Machine-learning estimates, not calculations

formula & method & remark & work of separation W_sep [J/m2] \\
\hline
cubic Cu3TaS4(110)/rhombohedral Fe2O3(01-12) interface & ML-estimated r2SCAN+rVV10 & - & 0.7 \\
fluorite-type PrH2(111)/monoclinic TaS3(10-1) interface & ML-estimated r2SCAN+rVV10 & - & 1.21 \\
C2/m Ni3Sn4(001) on Fd-3m Ti2C(100) & ML-estimated r2SCAN+rVV10 & - & 2.47 \\
P-3m1 CaMg2Bi2(0001) on F-43m CdS(111)A & ML-estimated r2SCAN+rVV10 & - & 0.94 \\
tetragonal Sr3Ti2O7(001)/cubic FeS2(100) interface & ML-estimated r2SCAN+rVV10 & - & 0.75 \\
CoAl(110) deposited on WO3(010) (monoclinic tungsten trioxide type) & ML-estimated r2SCAN+rVV10 & this method failed a lab check: a work of adhesion's change between two substrates & 1.03 \\
orthorhombic Ru4Si3(001)/monoclinic Sr2B2O5(100) interface & ML-estimated r2SCAN+rVV10 & this method failed a lab check: work of separation & 0.92 \\
cubic LaPd3(100)/β-Mn-type Mo3Al2C(100) interface & ML-estimated r2SCAN+rVV10 & - & 4.21 \\